Rough figures, taken from calculations and perturbed at random

HfO2 [Pca21], indium in place of one hafnium atom | approximate HSE06 (remark: some electrons of In_Hf(-3) may be the host's own; the host may rearrange around In_Hf(-3)) | -1/-3 thermodynamic level (from VBM): 5.81 eV
α-Al2O3 [R-3c], substitutional Ge on the Al site next to a single Ge atom replacing Al | approximate HSE06 | position of the +2/0 level above the VBM: 5.47 eV
4H-SiC, complex of magnesium substituting for silicon and vanadium substituting for silicon | approximate HSE06 hybrid DFT | (-/2-) charge transition level above the VBM: 1.4 eV
bulk 2H-MoS2, complex of P in place of one S atom and substitutional P on the S sublattice | approximate HSE06 (remark: P_S–P_S(0) has its parts in two layers; P_S–P_S(-1) has its parts in two layers) | 0/-1 level relative to the VBM: 0.04 eV
α-quartz SiO2, single Mg atom replacing Si and Cu at an interstitial site side by side | approximate HSE06 (remark: Mg_Si–Cu_i(+1) can rearrange into a lower defect; Mg_Si–Cu_i(0) can rearrange into a lower defect; Mg_Si–Cu_i can rearrange into a lower defect) | +1/0 level relative to the VBM: 1.01 eV
m-ZrO2, La occupying one Zr site and a single Ca atom replacing Zr side by side | approximate HSE06 (remark: the host may rearrange around Ca_Zr–La_Zr(-1)) | transition level above valence band (-1/-3): 1.64 eV
hexagonal GaN, complex of substitutional carbon on the nitrogen sublattice and indium at a gallium site | approximate HSE06 (remark: C_N–In_Ga(+5) may not be converged) | +5/+3 level relative to the VBM: 0.22 eV
hafnon, HfSiO4, Ti occupying one Hf site adjacent to Si occupying one Hf site | approximate HSE06 | position of the 0/-1 level above the VBM: 3.9 eV
Hf0.5Zr0.5O2 in hafnia's polar orthorhombic form, with Hf and Zr in alternate (001) planes, one Sc atom in place of a host Hf atom directly beside a single Sc atom replacing Hf | approximate HSE06 (remark: the host may rearrange around Sc_Hf–Sc_Hf(+1)) | transition level above valence band (+1/0): 0.53 eV
zinc-blende InP, Cd_In-V_P complex | approximate HSE06 | +2/0 charge-state transition energy above the VBM: 0.59 eV
B4 ZnO, N_O substitution | approximate HSE06 | 0/-1 level, VBM-referenced: 1.84 eV
cubic CdTe, substitutional Ga on the Cd site paired with In on the Cd sublattice at nearest-neighbour distance | approximate HSE06 | energy of the +2/0 transition above the valence band top: 1.74 eV
β-Si3N4, N vacancy | approximate HSE06 | thermodynamic +3/+1 level above the valence band: 0.93 eV
fluorite CaF2, substitutional La on the Ca site next to O substituting for F | approximate HSE06 (remark: the host may rearrange around La_Ca–O_F(+2)) | transition level above valence band (+2/+1): 1.5 eV
wurtzite AlN, Ca_Al-S_N complex | approximate HSE06 (remark: at or just beyond a band edge in HSE06) | location of ε(0/-1) above the valence band edge: 5.28 eV
rutile SnO2, N occupying one O site next to the Ta-on-Sn substitution | approximate HSE06 | ε(+1/0) referenced to the valence band edge: 1.87 eV